Estimates for ideal, clean interfaces

## P-31m Ta2N(10-10) on Pmmn RuB2(001)
ML-r²SCAN+rVV10 results
work of separation (WoS): 4.2 J/m²

## Sc5Si3(0001)/CaGe2O5(010)
ML-r²SCAN+rVV10 results
remark: this method failed a lab check: work of separation
work of separation (WoS): 2.1 J/m²

## NbAu2(11-20)/TaNi2(112)
ML-r²SCAN+rVV10 results
work of separation (WoS): 3.9 J/m²

## Ti2InN(10-10)/PdCoO2(01-12)
ML-r²SCAN+rVV10 results
work of separation (WoS): 2.2 J/m²

## LaZn(110)/BaSnO3(110)
ML-r²SCAN+rVV10 results
remark: this method failed a lab check: work of separation
work of separation (WoS): 2.9 J/m²

## PtSn(10-10)/GaP(100)
ML-r²SCAN+rVV10 results
remark: this method failed a lab check: work of separation
work of separation (WoS): 1.7 J/m²

## LaPt2(100)/Cu3TaS4(100)
ML-r²SCAN+rVV10 results
remark: this method failed a lab check: work of separation
work of separation (WoS): 1.9 J/m²

## Pt(111)/Ba2MgWO6(100)
ML-r²SCAN+rVV10 results
remark: this method failed a lab check: work of separation
work of separation (WoS): 1.2 J/m²